Surrogate-model predictions

[surrogate hybrid DFT (HSE06)] monoclinic hafnium dioxide in P21/c, #14, Mn at an interstitial site paired with N incorporated on the O sublattice (remark: shallow levels aren't counted): transition level above valence band (+7/+6) = 0.39 eV